Estimated by a model fitted to DFT

monoclinic ZrO2 (P21/c), Al on the Zr site next to I at an O site | ML-HSE06 | charge-neutral pair binding energy: 5.68 eV
Ge-I, vanadium interstitial next to an Al substitutional | estimated DFT-HSE06 | E$_b$ (> 0 is attractive) for Al$_{Ge}$[-] + vanadium$_{i}$[+] → (Al$_{Ge}$-vanadium$_{i}$)[0]: 0.6 eV
h-BN (P63/mmc), F on N's site next to W on B's site | ML-HSE06 | binding energy when E_F lies at mid-gap: 2.88 eV
w-AlN, Ta_Al-N_i pair | surrogate HSE06 | binding energy (positive if they attract) (Ta_Al(+2) + N_i(0) → Ta_Al–N_i(+2)): 0.73 eV
corundum (Al2O3), Ta_Al-Co_i complex | estimated HSE06 | binding energy associated with Ta_Al(-2) + Co_i(-1) → Ta_Al–Co_i(-3): 1.62 eV
α-quartz SiO2, complex of a C_Si substitution and a Li atom at an interstitial site | surrogate HSE06 (remark: shallow levels aren't counted) | +2/+1 charge-state transition energy above the VBM: 0.06 eV
diamond cubic Si (Fd-3m), As on Si's site next to O on Si's site | ML-HSE06 | binding energy of the complex formed via As_Si(+1) + O_Si(-1) + e⁻ → As_Si–O_Si(-1): 1.76 eV
wurtzite GaN, Ag on Ga's site next to P on N's site | estimated HSE06 | Fermi-level-dependent binding energy at the conduction band's bottom: 0.15 eV